A fitted model's guesses for possibly hypothetical materials.

ML-r2SCAN with HSE06 band edges predicts that Ti5Si3 on diamond(110) (remark: this method failed a lab check) has an electron barrier of 4.37 eV.
ML-r2SCAN with HSE06 band edges gives VRh3 on ZnS(001) (remark: this method failed a lab check) an electron barrier of 1.18 eV.
ML-r2SCAN with HSE06 band edges gives V3Rh on 4H-SiC(0001) (remark: this method failed a lab check) an electron barrier of 1.09 eV.
ML-r2SCAN with HSE06 band edges gives Ti2In5 on AlGaAs2(001) (remark: this method failed a lab check) an electron barrier of 0.83 eV.